ML estimates for possibly hypothetical materials (not calculations)

Calculations on PbTiRa2K2O6 (C2/m, No. 12) with ML-r2SCAN+rVV10 yield a m_h of 2.5 mₑ.
With ML-r2SCAN with HSE06 band edges, we obtain for the Cd/AlGaN2(0001) contact (remark: this method failed a lab check) an electron injection barrier of 1.4 eV.
With ML-r2SCAN+rVV10, we obtain for gallium-germanium-tellurium glass (6 at.% Ga, 33 at.% Ge and 61 at.% Te) (remark: a learned potential made the glass) an elastic modulus (E) of 25 GPa.
Calculations on the point defect v_Si^{×} in Bi2SiS5 (I4/mmm, No. 139) (Si-rich limit) with ML-r2SCAN+rVV10 yield a defect formation energy of 2.8 eV.
Calculations on YCdNaTe3 (Cmcm, No. 63) with ML-HSE06 hybrid DFT yield an estimated band gap of 2.0 eV.
With ML-r2SCAN meta-GGA, we obtain for Mo4Pr2O15 (C2221, No. 20) (at T = 300 K) a lattice contribution to thermal conductivity in the isotopically pure limit of 0.9 W/m-K.
Calculations on GaSb covered by Lu0.9Al0.1O1.5 with ML-r2SCAN with hybrid band edges (remark: a learned potential made the glass; this method failed a lab check) yield a CBO (insulator relative to the semiconductor) of 2.2 eV.
Calculations on Y2Fe22Ni6P4Ir3 (P-31m, No. 162) with ML-HSE06 hybrid DFT yield an estimated band gap of 0.0 eV.